Estimated by a model fitted to DFT

Crystal & Theory & Remark & Work of separation W_sep [J/m^2] \\
\hline
perovskite CaSnO3(001)/cubic GaN(110) & estimated r2SCAN+rVV10 & - & 2.09 \\
orthorhombic CoGe2(111)/cubic MgAu(110) & estimated r2SCAN+rVV10 & - & 1.8 \\
orthorhombic W2C(010)/hexagonal FeSn(0001) & estimated r2SCAN+rVV10 & - & 4.48 \\
cubic BaS(100)/cubic LiBr(100) & estimated r2SCAN+rVV10 & - & 0.33 \\
Sn(100)/TaN-terminated Ta2N(10−11) stack & estimated r2SCAN+rVV10 & this method has passed no lab check, and failed one on pairs that react & 1.89 \\
Pm-3m NbRh3(100) on P63/mmc MoS2(0001) & estimated r2SCAN+rVV10 & this method failed a lab check: work of separation & 1.87 \\
tetragonal CrO2(100)/tetragonal InGaP2(001) [zincblende (100)] & estimated r2SCAN+rVV10 & this method failed a lab check: work of separation & 0.89 \\
fcc Pb(100)/cubic YPt3(100) & estimated r2SCAN+rVV10 & - & 2.77 \\
tetragonal FePt(100)/trigonal GeO2(10-10) & estimated r2SCAN+rVV10 & this method failed a lab check: work of separation & 2.41 \\
hexagonal InN(0001)A/hexagonal CaAgAs(0001) & estimated r2SCAN+rVV10 & - & 1.75 \\
tetragonal Ni3P(110)/trigonal BaMg2P2(0001) & estimated r2SCAN+rVV10 & this method failed a lab check: work of separation & 1.46 \\
CsCl-type LiTl(111)/orthorhombic TaNi3(001) & estimated r2SCAN+rVV10 & - & 2.47 \\